Estimates, from a fitted model

For each compound: ML-estimated incompressibility [GPa]; ML-estimated Debye temperature [K]; ML-estimated thermal conductivity λ [W/(m K)]; ML-estimated Young's modulus [gigapascals]; ML-estimated volume per atom [Å³ per atom]
In1.93Mn0.07O3 (#206) | 183, 419, 9.7, 170, 12.92
Al6P | 81, 465, 34.2, 100, 18.20
TaSi4As7 | 56, 306, 4.92, 90, 21.2
Cu0.7Cd0.3 | 105, 276, 158, 100, 14.15
K3Fe3As4H2O17 | 56, 391, 2.90, 77, 13.28
GaO (P63mc) | 93, 383, 31.9, 110, 14.32
Al0.7565Tl0.1335B2 | 163, 692, 105, 260, 9.19
ZnTi4N6 | 210, 673, 6.4, 290, 10.60
LaAs3O9 | 82, 362, 3.07, 90, 13.63
WMoO4 | 246, 518, 13.5, 280, 11.06
CaBi2B | 43.2, 157, 14.5, 48, 25.9
Rb0.99Cs0.01Cl (#225) | 16.5, 167, 2.59, 19, 36.0
Fe0.03Ge0.97Te | 36.8, 215, 1.76, 54, 27.1
YAgP4O12 | 61, 417, 1.64, 74, 13.41
Hg0.8Mn0.2Se | 48.9, 146, 0.85, 39, 27.2
Mn0.91Fe0.09CoGe | 125, 382, 5.2, 170, 12.88